{"formula": "In0.3125Al0.25Ga0.4375As/Zn0.125Mg0.875S0.625Te0.375 on InP(001)", "xc": "ML-HSE06 with spin–orbit coupling", "remark": "this method failed a lab check", "conduction band offset (Zn0.125Mg0.875S0.625Te0.375 relative to In0.3125Al0.25Ga0.4375As) [eV]": 0.78}
{"formula": "CdSe0.75Te0.25/In0.375Ga0.625P on Si0.25Ge0.75(001)", "xc": "ML-HSE06 with spin–orbit coupling", "remark": "this method failed a lab check", "conduction band offset (In0.375Ga0.625P relative to CdSe0.75Te0.25) [eV]": 0.69}
{"formula": "AlxGa1−xAs (x = 0.5)/InP heterojunction (substrate: InAs(001))", "xc": "ML-HSE06 with spin–orbit coupling", "remark": "this method failed a lab check", "conduction band offset (InP relative to Al0.5Ga0.5As) [eV]": -0.24}
{"formula": "AlP0.125Sb0.875/In0.75Al0.125Ga0.125As0.75Sb0.25 on Ge(110)", "xc": "ML-HSE06 with spin–orbit coupling", "remark": "this method failed a lab check", "conduction band offset (In0.75Al0.125Ga0.125As0.75Sb0.25 relative to AlP0.125Sb0.875) [eV]": -0.21}
{"formula": "MgS1−xTex (x = 0.5625)/Cd0.625Mg0.375Se0.9375Te0.0625 heterojunction (substrate: GaP0.125As0.875(001))", "xc": "ML-HSE06 with spin–orbit coupling", "remark": "this method failed a lab check", "conduction band offset (Cd0.625Mg0.375Se0.9375Te0.0625 relative to MgS0.4375Te0.5625) [eV]": -0.76}
{"formula": "InP/Zn0.3125Cd0.6875S0.75Te0.25 on In0.625Ga0.375P(001)", "xc": "ML-HSE06 with spin–orbit coupling", "remark": "this method failed a lab check", "conduction band offset (Zn0.3125Cd0.6875S0.75Te0.25 relative to InP) [eV]": -0.09}
{"formula": "Zn0.1875Cd0.0625Mg0.75Te/InSb heterojunction (substrate: InP(001))", "xc": "ML-HSE06 with spin–orbit coupling", "remark": "this method failed a lab check", "conduction band offset (InSb relative to Zn0.1875Cd0.0625Mg0.75Te) [eV]": -0.81}
{"formula": "In0.4375Ga0.5625As0.6875P0.3125/AlxGa1−xAs (x = 0.3125) heterojunction (substrate: GaAs(001))", "xc": "ML-HSE06 with spin–orbit coupling", "remark": "this method failed a lab check", "conduction band offset (Al0.3125Ga0.6875As relative to In0.4375Ga0.5625As0.6875P0.3125) [eV]": 0.42}
{"formula": "InAs/InxAl1−xSb (x = 0.1875) heterojunction (substrate: AlSb(110))", "xc": "ML-HSE06 with spin–orbit coupling", "remark": "this method failed a lab check", "conduction band offset (In0.1875Al0.8125Sb relative to InAs) [eV]": 1.53}
{"formula": "InxGa1−xAs (x = 0.5625)/AlxGa1−xSb (x = 0.6875) heterojunction (substrate: InP0.4375Sb0.5625(001))", "xc": "ML-HSE06 with spin–orbit coupling", "remark": "this method failed a lab check", "conduction band offset (Al0.6875Ga0.3125Sb relative to In0.5625Ga0.4375As) [eV]": 1.37}
{"formula": "Si/Si1−xGex (x = 0.59375) heterojunction (substrate: GaAs(001))", "xc": "ML-HSE06 with spin–orbit coupling", "remark": "this method failed a lab check", "conduction band offset (Si0.40625Ge0.59375 relative to Si) [eV]": 0.52}
{"formula": "InxGa1−xAs (x = 0.3125)/Al0.375Ga0.625As0.9375P0.0625 heterojunction (substrate: InP(110))", "xc": "ML-HSE06 with spin–orbit coupling", "remark": "this method failed a lab check", "conduction band offset (Al0.375Ga0.625As0.9375P0.0625 relative to In0.3125Ga0.6875As) [eV]": 0.43}
{"formula": "Si1−xGex (x = 0.40625)/Si1−xGex (x = 0.03125) heterojunction (substrate: Si0.25Ge0.75(110))", "xc": "ML-HSE06 with spin–orbit coupling", "remark": "this method failed a lab check", "conduction band offset (Si0.96875Ge0.03125 relative to Si0.59375Ge0.40625) [eV]": -0.25}
{"formula": "Al0.5Ga0.5P0.5625Sb0.4375/InxAl1−xAs (x = 0.375) heterojunction (substrate: Cd0.625Mg0.375S(110))", "xc": "ML-HSE06 with spin–orbit coupling", "remark": "this method failed a lab check", "conduction band offset (In0.375Al0.625As relative to Al0.5Ga0.5P0.5625Sb0.4375) [eV]": -0.05}
{"formula": "GaAs/AlAs0.25Sb0.75 on In0.5Al0.5As(001)", "xc": "ML-HSE06 with spin–orbit coupling", "remark": "this method failed a lab check", "conduction band offset (AlAs0.25Sb0.75 relative to GaAs) [eV]": 0.62}
{"formula": "AlxGa1−xAs (x = 0.8125)/Al0.625Ga0.375As0.8125Sb0.1875 heterojunction (substrate: GaAs(001))", "xc": "ML-HSE06 with spin–orbit coupling", "remark": "this method failed a lab check", "conduction band offset (Al0.625Ga0.375As0.8125Sb0.1875 relative to Al0.8125Ga0.1875As) [eV]": 0.05}